Surrogate-model predictions

Compound, Symmetry, System, Functional, Migration barrier [eV]
BeO, #186, "migration of the N interstitial, wurtzite, neutral", ML-r2SCAN meta-GGA, 1.73
ZnS, #216, "vacancy-assisted diffusion of substitutional Y on Zn sites, zinc-blende, -1 charge state", ML-r2SCAN meta-GGA, 1.57
ordered Si0.5Ge0.5, #216, "migration of the Nb interstitial, ordered zinc-blende, neutral", ML-predicted r2SCAN meta-GGA, 1.97
SiC, #186, "migration of the Cl interstitial, 4H, +3 charge state", ML-HSE06 hybrid DFT, 2.3
GaAs, #216, "migration of the Be interstitial, zinc-blende, neutral", ML-estimated r2SCAN meta-GGA, 0.83
HfO2, #29, "migration of the B interstitial, polar orthorhombic, -3 charge state", ML-predicted r2SCAN meta-GGA, 1.29
Si3N4, #176, "migration of the Sc interstitial, β-phase, +3 charge state", ML-HSE06 hybrid DFT, 0.32
ZrO2, #137, "migration of the Sb interstitial, tetragonal, +5 charge state", ML-estimated HSE06 hybrid DFT, 2.77
Ge, #227, "migration of the Si interstitial, diamond-cubic, +2 charge state", ML-estimated r2SCAN meta-GGA, 1.03
NiSi, #62, "vacancy-assisted diffusion of substitutional N on Si sites, orthorhombic", estimated r2SCAN meta-GGA, 1.7
HfSiO4, #141, "migration of the Ge interstitial, zircon-type, +2 charge state", estimated HSE06 hybrid DFT, 0.69
BAs, #216, "vacancy-assisted diffusion of substitutional Mn on B sites, zinc-blende, -1 charge state", surrogate HSE06 hybrid DFT, 3.69
Sc2O3, #206, "migration of the F interstitial, bixbyite, -1 charge state", ML-estimated r2SCAN meta-GGA, 1.62
TiO2, #141, "vacancy-assisted diffusion of substitutional Be on Ti sites, anatase, -6 charge state", ML-r2SCAN meta-GGA, 1.91
C, #227, "vacancy-assisted diffusion of substitutional Hf on C sites, diamond-cubic, -2 charge state", ML-predicted r2SCAN meta-GGA, 8.96
Si, #227, "vacancy-assisted diffusion of substitutional N on Si sites, diamond-cubic, -2 charge state", ML-HSE06 hybrid DFT, 2.65
Al2O3, #167, "migration of the Mo interstitial, corundum, neutral", estimated HSE06 hybrid DFT, 2.72
CdTe, #216, "vacancy-assisted diffusion of substitutional B on Cd sites, zinc-blende, -1 charge state", ML-r2SCAN meta-GGA, 2.02
GaP, F-43m, "Zr migration by the interstitial mechanism, zinc-blende, charge +2", ML-estimated r2SCAN meta-GGA, 1.73
MgO, #225, "migration of the Br interstitial, rock-salt, +3 charge state", ML-estimated r2SCAN meta-GGA, 2.3
GeO2, P42/mnm, "C migration by the interstitial mechanism, rutile, charge +4", ML-estimated r2SCAN meta-GGA, 1.32
AlAs, #216, "migration of the Nb interstitial, zinc-blende, neutral", estimated HSE06 hybrid DFT, 1.85
GaSb, #216, "migration of the vanadium interstitial, zinc-blende, neutral", estimated r2SCAN meta-GGA, 0.91
SiO2, P3221, "N migration by the vacancy mechanism, α-quartz, on O's site, paired with a vacancy of O, charge +3", estimated r2SCAN meta-GGA, 3.37